The numbers that follow are not calculations or measurements: all are machine-learned estimates of what the specified method would give. Some random noise has been added.

According to ML-r²SCAN, the interfacial work of separation for the In(101)/LiF(110) junction incorporating B at a dose of 8.2e14 cm^-2 (remark: not checked against measurements) equals 0.24 J/m².
The entry for In(101) deposited over an amount of B equivalent to 1.42 ML on La-ended La₂SiO₅(010) (remark: not checked against measurements) records the ML-r²SCAN relaxed film-substrate work of separation as about 0.5 J/m².
The ML-r²SCAN interfacial work of separation (both surfaces relaxed, impurity retained by the one that binds it more strongly) for RuAl(110) in contact with baddeleyite-type ZrO₂(111) across an interface containing N at a dose of 1.0e15 cm^-2 (remark: not checked against measurements) is 0.4 J/m².
When TiAl(101) on baddeleyite-type HfO₂(1̄11) with 0.20 ML of C where the two meet (remark: this method failed a lab check: a work of adhesion's change between two substrates) is treated with ML-r2SCAN+rVV10, the relaxed interfacial work of separation is 1.68 J/m².
Question: For TiN(001) in contact with Ta₂C(011̄2) across an interface containing 1.0e15 F atoms per square centimetre (remark: not checked against measurements), what is the relaxed work of separation (cost per unit area of detaching the film, with the impurity on the more favourable face) in ML-r²SCAN? Answer: about 0.8 J/m².
The film-substrate work of separation (including relaxation, with the impurity remaining on the surface where it is more stable) that ML-r²SCAN assigns to Cu(111)/LiF(110) with O at a coverage of 3/4 ML between film and substrate (remark: not checked against measurements) is 0.6 J/m².
